Machine-learning estimates for materials that may not exist (not first-principles results):

Calculations on BeCaSrSbP (Cmc21) with ML-HSE06 yield a predicted energy gap of 0.83 eV.